At the ML-r2SCAN meta-GGA level, LiScP2S6 in Fdd2 (remark: without LO-TO splitting) shows a highest zone-center phonon of 613 cm⁻¹.
At the ML-r2SCAN meta-GGA level, Ca2Nb8Se21 in C2/m, monoclinic (remark: without LO-TO splitting) shows a highest zone-center phonon of 309 cm⁻¹.
At the ML-r2SCAN meta-GGA level, TaRhPt in I4/mmm, tetragonal (remark: without LO-TO splitting) shows a highest zone-center phonon of 206 cm⁻¹.
At the ML-r2SCAN meta-GGA level, RbAg7Ni2O6 in C2/m, monoclinic (remark: without LO-TO splitting) shows a highest zone-center phonon of 588 cm⁻¹.